These calculated values have been blurred a little, so none is exact

At the approximate HSE06 level, interstitial arsenic diffusion in GeO2 (space group P3121) (α-quartz, charge +3) shows a long-range migration barrier (along [0 1 0]) of 1.12 eV.
According to approximate r2SCAN, La migration by the interstitial mechanism in LiTaO3 (space group R3c) (rhombohedral, charge +3) has a migration barrier (within the (0 0 1) plane) of 5.23 eV.
At the approximate r2SCAN level, substitutional Y on the Ga sublattice diffusing with a Ga vacancy with charge -3 in GaN (wurtzite) shows a long-range migration barrier (within the (0 0 1) plane) of 2.34 eV.